Learned estimates of DFT results for known or invented materials (not simulated directly).

Within ML-DFT (r2SCAN), the (001) surface of tetragonal Rb2BaTi2O6 (rubidium barium titanium oxide) [I4/mmm, #139] is found to have a γ_surf of 0.09 J/m2. The (11-20) surface of hexagonal Ba11AsAuN3 [P-6, #174] was studied in ML-r2SCAN+rVV10, where its γ_surf equals 0.35 J/m2. Within ML-DFT (r2SCAN), the (001) surface of LuSc2WRu4 [P4/mmm] is found to have a γ_surf of 2.32 J/m2. Within ML-r2SCAN+rVV10, the (001) surface of FeNb4S8 [C2/m] is found to have a γ_surf of 0.60 J/m2. The (10-10) surface of trigonal Cs3Sn2Au3S5 (cesium tin gold sulfide) [P-3m1, #164] was studied in ML-r2SCAN+rVV10, where its γ_surf equals 0.27 J/m2. Within ML-DFT (LDA), the (100) surface of monoclinic Pt2Ge5 (platinum germanide) [C2/c, #15] is found to have a γ_surf of 0.93 J/m2. Within ML-DFT (r2SCAN), the (10-10) surface of hexagonal MoSiC2 [P6_3mc, #186] is found to have a γ_surf of 2.37 J/m2. The (001) surface of tetragonal CaZrZn intermetallic [I4/mmm, #139] was studied in ML-DFT (r2SCAN), where its γ_surf equals 0.46 J/m2. The (310) surface of SrYAuSe3 [C2/m] was studied in ML-r2SCAN+rVV10, where its γ_surf equals 0.58 J/m2. The (001) surface of monoclinic Mg6In5Ge (magnesium indium germanide) [P2/m, #10] was studied in ML-DFT (r2SCAN), where its γ_surf equals 0.58 J/m2. The (111) surface of tetragonal TiHf3Ca4Se6O6 [P-4, #81] was studied in ML-r2SCAN+rVV10, where its γ_surf equals 0.85 J/m2. The (0001) surface of hexagonal Hf4GaC2Co [P6_3mc, #186] was studied in ML-DFT (r2SCAN), where its γ_surf equals 2.07 J/m2. Within ML-DFT (r2SCAN), the (11-1) surface of triclinic Y24In7SbO48 [P1, #1] is found to have a γ_surf of 1.05 J/m2. Within ML-DFT-PBEsol, the (0001) surface of rhombohedral Nb2FeOsSb2 (niobium iron osmium antimonide) [R3m, #160] is found to have a γ_surf of 2.13 J/m2. The (103) surface of BaLa2RhMn8 [P42/mmc] was studied in ML-DFT (r2SCAN), where its γ_surf equals 1.04 J/m2. Within ML-DFT-PBEsol, the (001) surface of WReCoB2 [Imm2] is found to have a γ_surf of 3.54 J/m2.